Calculated results with some random noise added

According to approximate HSE06, nitrogen at an interstitial site next to nitrogen at an interstitial site in m-HfO2 (remark: N_i–N_i(+6) may not be converged) has a (6+/4+) defect level above the top of the valence band of -0.17 eV.
At the approximate HSE06 level, magnesium substituting for zirconium next to lanthanum substituting for zirconium in monoclinic ZrO2 (remark: the host may rearrange around La_Zr–Mg_Zr(0); the host may rearrange around La_Zr–Mg_Zr(-1)) shows a (0/-) defect level above the top of the valence band of 1.3 eV.
At the approximate HSE06 level, iron at an interstitial site next to tin at a substitutional site in diamond cubic Si (Fd-3m, #227) shows a (+/0) defect level above the top of the valence band of 0.78 eV.
At the approximate HSE06 level, N on O's site next to Si on Ga's site in beta-Ga2O3 (C2/m) (remark: the host may rearrange around N_O–Si_Ga(+6); N_O–Si_Ga(+6) may not be converged; N_O–Si_Ga(+5) is lower with its parts further apart; N_O–Si_Ga(+5) has rearranged away from the named sites; the host may rearrange around N_O–Si_Ga(+5); N_O–Si_Ga(+5) may not be converged) shows a (6+/5+) defect level above the top of the valence band of 0.73 eV.